Machine-learning estimates, not calculations

Task: estimate the ML-HSE06 result for Mn migration by the interstitial mechanism in HfSiO4 in I41/amd (zircon-type, charge +3).
Answer: migration barrier 0.66 eV

Q: What does estimated HSE06 give for P on O's site next to Ti on Sc's site in cubic Sc2O3 in Ia-3?
A: The binding energy for (P_O–Ti_Sc) (q = -2) from P_O (q = -1) + Ti_Sc (q = -1) (> 0 is attractive) is 0.32 eV.